Estimates for ideal, clean interfaces

Crystal; Method; Ideal work of separation [J m⁻²]
tetragonal Pt2Si (112)/cubic LaSn3 (100) interface; ML-estimated r2SCAN+rVV10; 2.5
rhombohedral NaN3 (01-12)/trigonal CaSb2O6 (10-12) interface; ML-estimated r2SCAN+rVV10; 0.7